Surrogate-model predictions

formula, theory, remark, result
Sb₂Te₃ (0001) (R3̄m)/CsF (110) (Fm3̄m), estimated r²SCAN+rVV10, -, separation work 0.21 J m-2
NbPd₃ (112) (I4/mmm)/Ag (111) (Fm3̄m), estimated r²SCAN+rVV10, -, separation work 3.07 J m-2
P6/mmm MgB2(10-10) on Fm-3m Al(111), estimated r²SCAN+rVV10, -, separation work 3.05 J m-2
BiVO₄ (110) (C2/c)/MgGeN₂ (100) (Pna2₁), estimated r²SCAN+rVV10, -, separation work 1.53 J m-2
Mo (110) (Im3̄m)/Li₂O (111) (Fm3̄m), estimated r²SCAN+rVV10, this method failed a lab check: work of separation, separation work 0.71 J m-2
LaPb₃ (110) (Pm3̄m)/FeRh (110) (Pm3̄m), estimated r²SCAN+rVV10, -, separation work 1.95 J m-2
P-6m2 WN(10-10) on Fm-3m Pt(110), estimated r²SCAN+rVV10, -, separation work 2.51 J m-2
CoGa (110) (Pm3̄m)/PdSb₂ (110) (Pa3̄), estimated r²SCAN+rVV10, -, separation work 1.96 J m-2
Ti₂O (0001) (P3̄m1)/GaSb (111)A (F4̄3m), estimated r²SCAN+rVV10, this method failed a lab check: work of separation, separation work 2.73 J m-2
Ti₃AlC (100) (Pm3̄m)/Pt₂Si (100) (I4/mmm), estimated r²SCAN+rVV10, -, separation work 3.46 J m-2
BP (100) (F4̄3m)/BaTe (100) (Fm3̄m), estimated r²SCAN+rVV10, -, separation work 0.98 J m-2
Ca(111) on Ti-ended PbTiO3(100) (tetragonal perovskite structure), estimated r²SCAN+rVV10, this method failed a lab check: a work of adhesion's change between two substrates, ideal work of separation (W_sep) 2.34 J m-2
Cmcm NiB(010) on Fdd2 Sr3P4(100), estimated r²SCAN+rVV10, this method failed a lab check: work of separation, separation work 1.78 J m-2
CrB (010) (Cmcm)/Bi₂O₂Se (103) (I4/mmm), estimated r²SCAN+rVV10, this method failed a lab check: work of separation, separation work 2.37 J m-2
BaTiO₃ (100) (P4mm)/TlBiTe₂ (011̄2) (R3̄m), estimated r²SCAN+rVV10, -, separation work 0.39 J m-2
NaHF₂ (112̄0) (R3̄m)/GeSe (100) (Pnma), estimated r²SCAN+rVV10, -, separation work 0.27 J m-2
TiSi₂ (111) (Fddd)/HoTl (110) (Pm3̄m), estimated r²SCAN+rVV10, -, separation work 2.25 J m-2
Cu₃Au (100) (Pm3̄m)/Ti₃SiC₂ (0001) (P6₃/mmc), estimated r²SCAN+rVV10, -, separation work 4.42 J m-2
Cu₂SiSe₃ (010) (Cc)/TlI (001) (Cmcm), estimated r²SCAN+rVV10, -, separation work 0.38 J m-2
P63mc CdS(10-10) on P-3m1 La2O2S(0001), estimated r²SCAN+rVV10, -, separation work 0.89 J m-2
Ta₂C (011̄1) (P3̄m1)/PdF₄ (100) (Fdd2), estimated r²SCAN+rVV10, this method failed a lab check: work of separation, separation work 5.85 J m-2
HgPo (110) (Fm3̄m)/Nb₃Pt (110) (Pm3̄n), estimated r²SCAN+rVV10, -, separation work 2.88 J m-2
P-3m1 SrMg2N2(0001) on P21/m V2O5(001), estimated r²SCAN+rVV10, -, separation work 1.33 J m-2
LaSe (100) (Fm3̄m)/BaAg₂ (121) (Imma), estimated r²SCAN+rVV10, -, separation work 0.93 J m-2
Pt₂Ge₃ (100) (Pnma)/BaTe₂ (100) (I4/mcm), estimated r²SCAN+rVV10, this method failed a lab check: work of separation, separation work 1.22 J m-2
NbC (100) (Fm3̄m)/Ba₄Ta₂O₉ (101̄0) (P6₃/m), estimated r²SCAN+rVV10, this method failed a lab check: work of separation, separation work 0.5 J m-2
LaRh (001) (Cmcm)/RbO (001) (Immm), estimated r²SCAN+rVV10, this method failed a lab check: work of separation, separation work 0.32 J m-2
P63/mcm Y5Si3(0001) on P63/mmc SrCuAs(11-20), estimated r²SCAN+rVV10, this method failed a lab check: work of separation, separation work 1.81 J m-2
Fm-3m Al(100) on Pm-3m Sr3SnO(110), estimated r²SCAN+rVV10, -, separation work 1 J m-2
VH₂ (111) (Fm3̄m)/CaNb₂O₄ (010) (Pbcm), estimated r²SCAN+rVV10, this method failed a lab check: work of separation, separation work 1.12 J m-2
MgSiN₂ (010) (Pna2₁)/AlInP₂ (100) (P4̄m2) [zincblende (110)], estimated r²SCAN+rVV10, -, separation work 1.12 J m-2
K (110)/ZrSi (210), estimated r²SCAN+rVV10, "this method has passed no lab check, and failed one on pairs that react", ideal work of separation (W_sep) 0.9 J m-2